Crystal & Space group & Functional & Result \\
\hline
SnFe$_2$In$_2$Sc$_6$N & R3m & ML-r²SCAN & intraband plasma energy at the r2SCAN level 2.05 eV \\
Cu6Zn & R-3m & ML-r²SCAN & plasma frequency 8.82 eV \\
NbCr3Pd12 & P4/mmm & ML-r²SCAN & plasma frequency 3.06 eV \\
Ga$_5$AlTi & P4/mmm & ML-r²SCAN & plasma frequency 6.06 eV \\
AlIn4Ge3Pd4Ru4 & P-4m2 & ML-r²SCAN & plasma frequency 4.13 eV \\
ordered Mg$_{0.5}$Zn$_{0.5}$Ru & P4mm & ML-r²SCAN & plasma frequency 2.57 eV \\
Sn$_4$InAg$_3$Ba$_2$ & P$\bar{4}$m2 & ML-r²SCAN & plasma frequency 3.98 eV \\
CrGd$_2$Ge$_6$ & C222 & ML-r²SCAN & plasma frequency 2.73 eV \\